Values estimated by a neural network for materials that may not exist (not first-principles results):

amorphous (HfO2)0.75(SiO2)0.21(ZrO2)0.04 by ML-DFT-r2SCAN (remark: a learned potential made the glass) -> static dielectric constant 15.1